Within ML-r²SCAN with HSE06 band edges, a Pd/AlN(0001) Schottky contact (remark: this method failed a lab check) is found to have an electron barrier of 3.13 eV.
HgTe₅W₃O₂₀ (Pc, monoclinic) was studied in ML-DFT (r2SCAN), where its energy of formation equals -1.52 eV/atom.